Approximate values from a learned model for known or invented materials

With ML-r2SCAN+rVV10 with HSE06 band edges, we obtain for cubic SrTiO3 (100) with a cubic BaSe (100) overlayer a valence band lineup (film measured from the substrate) of 1.95 eV.

With ML-r2SCAN+rVV10 with HSE06 band edges, we obtain for cubic AlAs (110) with a cubic NaCl (110) overlayer a valence band lineup (film measured from the substrate) of -4.11 eV.

With ML-r2SCAN+rVV10 with HSE06 band edges, we obtain for cubic SrF2 (111) with a tetragonal InGaAs2 (100) [zincblende (110)] overlayer, lattice match 3 a valence band lineup (film measured from the substrate) of 5.64 eV.

With ML-r2SCAN+rVV10 with HSE06 band edges, we obtain for cubic ZnSe2 (100) with a cubic YN (100) overlayer a valence band lineup (film measured from the substrate) of 0.40 eV.

Calculations on hexagonal CdSe (10-10) with a rhombohedral MgCO3 (10-14) overlayer with ML-r2SCAN+rVV10 with HSE06 band edges yield a valence band lineup (film measured from the substrate) of -2.66 eV.

With ML-r2SCAN+rVV10 with HSE06 band edges, we obtain for R-3m B6O(01-12) on P-4m2 InGaSb2(100) [zincblende (110)] a valence band lineup (film measured from the substrate) of -1.33 eV.

With ML-r2SCAN+rVV10 with HSE06 band edges, we obtain for orthorhombic Sr3As4 (110) with an orthorhombic Ag5SbS4 (010) overlayer a valence band lineup (film measured from the substrate) of -0.49 eV.

Calculations on monoclinic Te2O5 (100) with a hexagonal InN (0001)A overlayer with ML-r2SCAN+rVV10 with HSE06 band edges yield a valence band lineup (film measured from the substrate) of 0.90 eV.

Calculations on cubic SiC2N4 (110) with a ReO3-type ScF3 (110) overlayer with ML-r2SCAN+rVV10 with HSE06 band edges yield a valence band lineup (film measured from the substrate) of -3.82 eV.

Calculations on R-3m RbNdSe2(10-11) on I4/m Ba2CaWO6(001) with ML-r2SCAN+rVV10 with HSE06 band edges (remark: 4f levels left out) yield a valence band lineup (film measured from the substrate) of 1.78 eV.

Calculations on Pm-3m TlCl(110) on Pmn21 Ag3PSe4(010) with ML-r2SCAN+rVV10 with HSE06 band edges yield a valence band lineup (film measured from the substrate) of -0.66 eV.

Calculations on rhombohedral LaAlO3 (01-12) with a tetragonal SnF4 (001) overlayer with ML-r2SCAN+rVV10 with HSE06 band edges yield a valence band lineup (film measured from the substrate) of -4.17 eV.